* rubidium terbium sulfide (RbTbS2) (space group P21/c): ML-r²SCAN formation enthalpy -2.11 eV atom⁻¹
* a-As15Se66S19: ML-r²SCAN+D3 (remark: a learned potential made the glass) E_form 0.06 eV atom⁻¹
* Cr (space group Im-3m), dilute B solute: ML-r²SCAN solution energy referenced to the solute's elemental chemical potential 0.78 eV
* Hg11Cd15Te20S6 (space group R3m): ML-r²SCAN+rVV10 shear modulus μ 12.9 GPa
* ordered MgTe0.2Se0.6S0.2 (space group P21): ML-DD-RSH-CAM with spin-orbit coupling estimated E_gap 4.16 eV
* VCr2Bi2 intermetallic (space group Cmcm), neutral point defect Va_Bi, Bi-rich: ML-r²SCAN E_f 1.50 eV
* amorphous 66.7HfO2–19Al2O3–14.3MgO (mol%): ML-r²SCAN (remark: a learned potential made the glass) static dielectric constant 15.2
* PbZrO3/SrSn0.75Ti0.25O3 interface, (001) orientation, at the in-plane lattice constant of PbZr0.75Sn0.25O3: an ML model of a dielectric-dependent hybrid+SOC (remark: this method failed a lab check) barrier height for electrons going from PbZrO3 to SrSn0.75Ti0.25O3 0.09 eV
* ordered In0.125Al0.875N (space group Cm), point defect Ti_N: ML-HSE (remark: further charges may be stable) E(0/-) - E_VBM 3.55 eV
* Re2Co5Pd8 intermetallic (space group I4/m), (110) facet: an ML model of the study of adsorption in HSE06 (starting from r²SCAN's structures) HSE06-calculated sulfur adsorption energy ΔE_S -1.88 eV
* yttrium indium sulfide (Y4InS2) (space group Cmcm): ML-r²SCAN estimated E_gap 0.00 eV
* Sb solute in Ag at 900 K: ML-r²SCAN GB segregation free energy -0.15 eV
* amorphous Ge27Se33Si40: ML-r²SCAN with HSE06's shift (remark: a learned potential made the glass; this method failed a lab check) estimated optical band gap (Tauc) 1.14 eV
* cesium uranium thorium sulfide (Cs2UThS4) (space group P2/m): ML-r²SCAN+rVV10 estimated E_gap 0.00 eV
* β-Al0.5Ga1.5O3/β-Al1.25Ga0.75O3 interface, (001) orientation, at the in-plane lattice constant of β-Ga2O3: an ML model of a dielectric-dependent hybrid+SOC (remark: this method failed a lab check) barrier height for electrons going from β-Al0.5Ga1.5O3 to β-Al1.25Ga0.75O3 0.72 eV
* ordered AgIn0.5Ga0.5Te2 (space group I-4), point defect N_Te: ML-r²SCAN+rVV10 with HSE06 band edges (remark: further charges may be stable) E(0/-) - E_VBM 0.02 eV